Surrogate-model predictions

Formula; Method; Remark; Work of separation [J/m²]
Pmc21 AlGaN2(010) [wurtzite (10-10)] on P-3m1 PtS2(0001); estimated r2SCAN+rVV10; -; 0.47
IrO2(101) on VRh3(111); estimated r2SCAN+rVV10; -; 3.86
Co2MnGe(100) on VB(001); estimated r2SCAN+rVV10; -; 5.53
Ta4AlC3(0001) on HfB2(10-11); estimated r2SCAN+rVV10; -; 4.49
PdCoO2(01-12) on Mo2B(101); estimated r2SCAN+rVV10; -; 3.21
tetragonal ZrO2(100) on Rh2O3(001); estimated r2SCAN+rVV10; -; 2.12
hexagonal MoS2(0001) on Be2C(111); estimated r2SCAN+rVV10; -; 0.97
LaCd(110) on AgGaS2(101); estimated r2SCAN+rVV10; this method failed a lab check: work of separation; 1.82
NiTe2(0001) on Ru5Si3(100); estimated r2SCAN+rVV10; -; 2.43
InBi(001) on NiTiO3(10-11); estimated r2SCAN+rVV10; this method failed a lab check: work of separation; 0.64
P21/m V2O5(001) on P42/nmc ZrO2(101); estimated r2SCAN+rVV10; -; 0.54
I4/m Ba2CaWO6(110) on R-3 Ba2BiSbO6(01-12); estimated r2SCAN+rVV10; -; 1.43